Machine-learning estimates, not calculations

compound	space group	system	functional	remark	result
monoclinic HfZrO4	Pc, #7	lithium–vacancy complex (Li_i–v_O), chemically ordered alloy	surrogate HSE06	-	pair binding energy (Fermi level at the host's own trapped hole's level, positive means attraction) 0 eV
monoclinic HfO2	-	nitrogen–copper complex (N_i–Cu_i)	ML-estimated HSE06	shallow levels aren't counted	(4-/2-) transition level above the valence band 5.5 eV
c-BAs	-	vanadium in an interstitial position paired with a lanthanum-for-boron substitution	surrogate HSE06	shallow levels aren't counted	(0/+) donor level above the valence band 1.45 eV
zinc-blende SiGe	-	oxygen–carbon complex (OSi–CSi), chemically ordered alloy	ML-estimated HSE06	-	pair binding energy (p-type limit, EF = Ev, positive means attraction) 0.26 eV
cubic ZnS	F-43m, #216	zirconium diffusing interstitially, zinc-blende, 1+ charge state	ML-predicted r2SCAN	-	migration barrier 1.4 eV
c-In2O3	-	zirconium–lithium complex (ZrIn–LiIn)	estimated HSE06	shallow levels aren't counted	(0/+) donor level below the conduction band 1.99 eV
3C-SiC	F-43m, #216	beryllium–boron complex (BeC–BC)	surrogate HSE06	shallow levels aren't counted	(0/+) donor level above the valence band 0.48 eV
Ge-I	-	nitrogen–carbon complex (N_i–C_Ge)	ML-predicted HSE06	-	pair binding energy (C_Ge^{0} + N_i^{+} → (C_Ge–N_i)^{+}, positive means attraction) 0.94 eV
α-Al2O3	R-3c, #167	tin–hafnium complex (SnAl–HfAl)	estimated HSE06	shallow levels aren't counted	(2-/-) double acceptor level above the valence band 7.46 eV
2H-WSe2	-	scandium–iron complex (ScW–FeW)	ML-estimated HSE06	shallow levels aren't counted	(0/+) donor level above the valence band 0.09 eV
α-quartz SiO2	P3221	C on Si's site next to K on Si's site	ML-predicted HSE06	-	pair binding energy (neutral defects, positive means attraction) 2.16 eV
rhombohedral LaAlO3	R-3c, #167	zirconium diffusing interstitially, rhombohedral, 2+ charge state	ML-estimated r2SCAN	-	migration barrier 1.84 eV
rutile GeO2	-	cobalt–antimony complex (Co_i–Sb_Ge)	estimated HSE06	-	pair binding energy (Sb_Ge^{+} + Co_i^{+} + 2 e⁻ → (Sb_Ge–Co_i)^{0}, positive means attraction) -0.15 eV
InGaZnO4	P2/m	Ge on Zn's site next to Si on Ga's site, an ordered alloy	estimated HSE06	-	pair binding energy (n-type limit, EF = Ec, positive means attraction) -0.62 eV
cubic ZnSe	F-43m, #216	diffusion of zinc-site tantalum via zinc vacancies, zinc-blende, 1+ charge state	ML-estimated r2SCAN	-	migration barrier 1.7 eV
cubic Al	Fm-3m, #225	diffusion of aluminum-site boron via aluminum vacancies, fcc	surrogate r2SCAN	-	migration barrier 1.19 eV